However they are worded, all statements below give machine-learned estimates of the named method's results, not calculations or measurements. Some random noise has been added.

For the Al interstitial adjacent to Pd at an interstitial site in bulk 2H-MoS2, we find the surrogate HSE06 pair dissociation energy (energy needed to split the neutral pair into isolated neutral defects) to be 0.49 eV.
In the case of the O interstitial adjacent to Ti at an interstitial site in ZnS, the pair binding energy (neutral charge states, negative if unbound) from surrogate HSE06 is 4.8 eV.
If surrogate HSE06 is used for a vacant Si site adjacent to Re occupying one Si site in HfSiO4, the resulting defect binding energy (pair and separate parts all uncharged, positive means bound) is about 5.3 eV.
[surrogate HSE06] The pair binding energy (energy of the isolated neutral defects minus that of the neutral pair) for one Te atom in place of a host P atom with a single S atom replacing P as its nearest neighbour in InP is about 0.6 eV.
The surrogate HSE06 data give the pairwise binding energy for In occupying one Zr site paired with substitutional Co on the Zr site at nearest-neighbour distance in monoclinic ZrO2 (remark: all defects neutral) as 0.3 eV.
At the surrogate HSE06 level, the binding energy (neutral pair relative to its separate neutral parts, positive if bound) for a single Co atom replacing Ti directly beside Se occupying one O site in TiO2 (P42/mnm) is 1.33 eV.
